Learned estimates of DFT results (not calculations).

| Compound | Theory | Remark | Young's modulus of elasticity [GPa] |
|---|---|---|---|
| a-Si₂₉.₇Sr₇O₅₇N₆.₃ | ML-r²SCAN+rVV10 | a learned potential made the glass | 73 |
| amorphous Ti42Zr22Nb21Fe15 | ML-r²SCAN | a learned potential made the glass; the modulus is about 15% above a fully relaxed glass's | 80 |